Neural-network predictions (not first-principles results).

With ML-HSE06, we obtain for dimagnesium silicate (Cmmm, No. 65) a static dielectric constant of 8.9.